- Y$_3$Si$_2$Ga$_9$ [Immm, #71]: ML-r²SCAN ε′(633 nm) -10
- VCu$_3$Te$_7$Pb [Cmcm, #63]: ML-r²SCAN+rVV10 ε′(633 nm) 3
- LaMnV4 [F-43m]: ML-r²SCAN ε′(633 nm) -1
- Sb$_8$Te$_9$ [R$\bar{3}$m, #166]: ML-r²SCAN+rVV10 ε′(633 nm) -3
- HfGa$_3$ [Pm$\bar{3}$m, #221]: ML-r²SCAN ε′(633 nm) -10
- Zr6LaAl [P4/mmm]: ML-r²SCAN ε′(633 nm) -7
- Nb$_5$Hg$_5$Ir$_4$Rh$_6$ [P6$_3$/mmc, #194]: ML-r²SCAN ε′(633 nm) 10
- Zr$_{12}$Ta$_3$Al [Pm$\bar{3}$m, #221]: ML-r²SCAN ε′(633 nm) -7
- V$_{12}$WSi$_3$ [Pmmm, #47]: ML-r²SCAN ε′(633 nm) -4
- Ti4Co7Sn6 [R-3m]: ML-r²SCAN ε′(633 nm) 10
- Rh$_3$Zn$_5$ [Cmmm, #65]: ML-r²SCAN ε′(633 nm) -4
- YTe$_2$Se [Cmcm, #63]: ML-r²SCAN ε′(633 nm) -4
- Mg2Ti2VGa3Au8 [P-3m1]: ML-r²SCAN ε′(633 nm) -2
- Ca$_8$Ga$_{21}$Si$_3$Ir$_2$ [Pm, #6]: ML-r²SCAN ε′(633 nm) 1
- TiNbMoAl [F$\bar{4}$3m, #216]: ML-r²SCAN ε′(633 nm) 3
- NiCd$_2$Al$_2$ [C2/c, #15]: ML-r²SCAN ε′(633 nm) -6